Estimated by a model fitted to DFT

ML-predicted r²SCAN+rVV10 gives an Os (0001)/Nb2Se (001) junction a work of separation (WoS) of 2.46 J/m².
ML-predicted r²SCAN+rVV10 gives a hexagonal C (0001)/MgO2H2 (0001) junction (remark: this method failed a lab check: work of separation) a work of separation (WoS) of 0.26 J/m².
ML-predicted r²SCAN+rVV10 gives Cmcm ZrSi(001) on F-43m BeSe(110) (remark: this method failed a lab check: work of separation) a work of separation (WoS) of 1.32 J/m².
ML-predicted r²SCAN+rVV10 gives Fm-3m HoTe(100) on Fm-3m DyH2(111) a work of separation (WoS) of 1.04 J/m².